Estimated by a model fitted to DFT

ML-estimated r2SCAN+rVV10 gives a W₂B(101)/MgO(100) junction (remark: this method failed a lab check: work of separation) a work of separation of 0.95 J/m².